Calculated results with some random noise added

crystal & space group & case & theory & remark & result \\
\hline
zincblende GaAs & F-43m & interstitial Ti diffusion, q = +2, unpaired electrons: 2 & approximate DFT-r2SCAN & - & migration barrier (in all three dimensions) 1.68 eV \\
β-Ga$_{2}$O$_{3}$ & - & H–Zn complex (H$_{i}$–Zn$_{Ga}$) & approximate DFT-HSE06 & - & binding energy (positive if they attract) (Zn_Ga(-1) + H_i(+1) → Zn_Ga–H_i(0)) 0.12 eV \\
diamond cubic Si & Fd-3m & Bi–Au complex (BiSi–AuSi) & approximate DFT-HSE06 & - & binding energy (positive if they attract) (Au_Si(-1) + Bi_Si(+1) → Au_Si–Bi_Si(0)) 1.21 eV \\
rutile SnO$_{2}$ & P4$_{2}$/mnm & interstitial Co diffusion, q = +2, unpaired electrons: 3 & approximate DFT-r2SCAN & - & migration barrier (along [0 0 1]) 0.08 eV \\
wurtzite ZnO & - & H–N complex (H$_{i}$–N$_{O}$) & approximate DFT-HSE06 & - & transition level below conduction band (+1/0) 1.88 eV \\
wurtzite AlN & P6$_{3}$mc & interstitial H diffusion, q = -1 & approximate DFT-r2SCAN & - & migration barrier (along [0 0 1]) 1.73 eV \\
zincblende GaP & F-43m & interstitial Co diffusion, q = 0, unpaired electrons: 1 & approximate DFT-HSE06 & The search reached its limit of time before it had tried every likely hop, so a lower path is likelier than usual & migration barrier (in all three dimensions) 0.37 eV \\
quartz (SiO$_{2}$) & P3$_{2}$21 & Zr–B complex (ZrSi–BSi) & approximate DFT-HSE06 & - & binding energy (positive if they attract) (B_Si(-1) + Zr_Si(0) → B_Si–Zr_Si(-1)) 0.4 eV \\
GeO2 & P3121 & Cu migration by the interstitial mechanism, α-quartz, charge +1 & approximate DFT-r2SCAN & - & migration barrier (along [0 0 1]) 0.32 eV \\
monoclinic HfO$_{2}$ & P2$_{1}$/c & Sr–vacancy pair moving on the Hf sublattice, q = -6 & approximate DFT-HSE06 & The guest and the vacancy have formal charges of one sign, so they may repel, and be kept together only by the definition & migration barrier (within the (1 0 0) plane) 3.2 eV \\
rhombohedral LaAlO$_{3}$ & - & vacancy–Si complex (VO–SiAl) & approximate DFT-HSE06 & - & transition level above valence band (+2/+1) 3.76 eV \\
4H-SiC & - & F–B complex (F$_{i}$–B$_{C}$) & approximate DFT-HSE06 & B_C–F_i(+4) may not be converged & binding energy (positive if they attract) (B_C(+1) + F_i(+1) + 2 h⁺ → B_C–F_i(+4)) 2.61 eV \\
α-Al$_{2}$O$_{3}$ & R-3c & Ge–C complex (GeAl–CAl) & approximate DFT-HSE06 & C_Al–Ge_Al(-2) has rearranged away from the named sites; the host may rearrange around C_Al–Ge_Al(-2) & binding energy (positive if they attract) (C_Al(-1) + Ge_Al(-1) → C_Al–Ge_Al(-2)) 1.9 eV \\
zincblende BAs & F-43m & Se–vacancy pair moving on the As sublattice, q = 0 & approximate DFT-r2SCAN & In r2SCAN the search met a form with two or more host atoms on other elements' sites, 4.9 eV under the path's top; The r2SCAN search in 64 sites also met a path whose top is at only about 6.1 eV; The program warned of unstable_filling at the lowest form or on the highest hop, so an electronic state may not be the lowest; At the highest saddle the closed shell isn't the lowest electronic state & migration barrier (in all three dimensions) 6.39 eV \\
Ge-I & - & N–vacancy pair (VGe–NGe) & approximate DFT-HSE06 & - & binding energy (positive if they attract) (between neutral defects) 2.18 eV \\
C54 TiSi$_{2}$ & Fddd & Ag–vacancy pair moving on the Ti sublattice & approximate DFT-r2SCAN & - & migration barrier (along [0 1 1]) 4.18 eV \\